Calculated results with some random noise added

At the approximate HSE06 hybrid DFT level, a defect pair of S on a lattice site and a C interstitial (S_C–Cᵢ) in cubic diamond (C) (remark: the host may rearrange around S_C–C_i(0)) shows an E_b (> 0 is attractive) for E_F at midgap of 4.73 eV.
According to approximate HSE06 hybrid DFT, a defect pair of a F substitutional on O and an Y substitutional on Hf (F_O–Y_Hf) in monoclinic HfO₂ has an E_b (> 0 is attractive) for F_O⁺ + Y_Hf⁰ → (F_O-Y_Hf)⁺ of 0.28 eV.
At the approximate HSE06 hybrid DFT level, C on N's site next to Cd on Ga's site in wurtzite GaN (space group P63mc) shows an E_b (> 0 is attractive) for neutral pair from neutral constituents of 1.18 eV.
According to approximate HSE06 hybrid DFT, S on O's site next to interstitial Ga in beta-Ga2O3 (space group C2/m) (remark: S_O–Ga_i(+7) may not be converged; S_O(+4) may not be converged; the host may rearrange around S_O(+4)) has an E_b (> 0 is attractive) for S_O⁴⁺ + Gaᵢ³⁺ → (S_O-Gaᵢ)⁷⁺ of -2.56 eV.